At room temperature, CrIrPd has an ML-estimated Hill shear modulus of 108 GPa.
Regarding SrCl1.6F0.4, its ML-estimated modulus of rigidity is 18.4 GPa.
Fe2GeH2O5 features an ML-estimated Hill shear modulus of 34.6 gigapascals.
The ML-estimated rigidity modulus of V6Co6IrO23 at room temperature is 54 GPa.
-- ML-estimated shear modulus μ of CaPb(SiO3)2 is 47.5 gigapascals